At the ML-r2SCAN level, BaGe(AsO4)2 [C2/m] shows a highest zone-center longitudinal optical phonon frequency of 972 1/cm.
At the ML-r2SCAN level, Gd2Cd3SbS6Cl3 [Pnma] shows a frequency of the most intense IR-active phonon of 169 1/cm.
According to ML-r2SCAN, K3Y3USiAgTe11 [Cc] has an average phonon frequency of 107 1/cm.
According to ML-r2SCAN, Ca₂CeNO₂ [#164] has an elastic constant C12 of 67 GPa.
At the ML-r2SCAN level, Sc3ZnO6 [Cmc21] shows an elastic constant C66 of 47.1 GPa.
At the ML-r2SCAN level, BLu₃O₃S₃ [#2] shows a Fröhlich α (holes) of 2.20.
At the ML-r2SCAN+rVV10 level, KAsSe3 [C2/c] shows an average speed of sound of 1.39 km/s.
At the ML-r2SCAN level, Sr2RhMg6Zn [C2/m] shows a ρλ product along the least favorable axis of 27.0 ×10⁻¹⁶ Ω m².